Sc2V2O7 in Fd-3m by ML-r2SCAN+U (remark: without LO-TO splitting) => highest optical phonon frequency at Γ 777 cm-1
GaAs0.3125P0.6875/Al0.25Ga0.75As on InP(001) by ML-HSE06 + SOC (remark: this method failed a lab check) => CBM of Al0.25Ga0.75As relative to GaAs0.3125P0.6875 0.00 eV
MnCr2Ti3(LaO4)6 in P1 by ML-r2SCAN+U => CBM effective mass 12.8 m_0
Ca2Zr3O8 in C2/m by ML-r2SCANh => high-frequency dielectric constant 3.59